* Ca3La2O6 in Pbam: ML-r2SCAN with independent particles and HSE06's gap νd 37